Machine-learning estimates, not calculations

When the Ti(Zr)-W(Zr) complex in monoclinic zirconium oxide is calculated with ML-estimated HSE06 (remark: shallow levels aren't counted), the transition level ε(2+/3+) measured down from the CBM is 5.11 eV.
When S on C's site next to interstitial Cr in 4H-SiC [P63mc] is calculated with ML-estimated HSE06 (remark: shallow levels aren't counted), the transition level ε(2+/3+) measured down from the CBM is 2.13 eV.